At the ML-r2SCAN with HSE06 band edges level, Pb on Ge's site in GeSe2 in I-42d (remark: further charges may be stable) shows an acceptor ionization energy (−/0) of 1.4 eV.
According to ML-r2SCAN with HSE06 band edges, I on the O site (I_O) in orthorhombic strontium orthosilicate in Pnma (remark: further charges may be stable) has an acceptor ionization energy (−/0) of 4.9 eV.
At the ML-DD-RSH-CAM level, K on the Ba site (K_Ba) in monoclinic barium germanate in C2/c (remark: further charges may be stable) shows an acceptor ionization energy (−/0) of 2.5 eV.
According to ML-HSE06 hybrid DFT, a vacant S site (Va_S) in orthorhombic Ag2 S1 Se2 Si1 in Cmc2₁ (remark: further charges may be stable) has an acceptor ionization energy (−/0) of 1.3 eV.
At the ML-HSE06 hybrid DFT level, a substitutional Al dopant (Al_Si) in cubic silicon in Fd3̄m (remark: further charges may be stable) shows an acceptor ionization energy (−/0) of 0.1 eV.
According to ML-r2SCAN+rVV10 with HSE06 band edges, Al on the Ge site (Al_Ge) in orthorhombic germanium monosulfide in Pnma (remark: further charges may be stable) has an acceptor ionization energy (−/0) of 1.0 eV.
According to ML-r2SCAN with HSE06 band edges, a vacant Cd site (Va_Cd) in monoclinic Cd1 Cu1 Ga1 S3 in Cm (remark: further charges may be stable) has an acceptor ionization energy (−/0) of 0.1 eV.
At the ML-HSE06 hybrid DFT level, a Gd-on-Sc antisite defect (Gd_Sc) in monoclinic Gd1 O24 Sc15 in Pm (remark: further charges may be stable) shows an acceptor ionization energy (−/0) of 5.4 eV.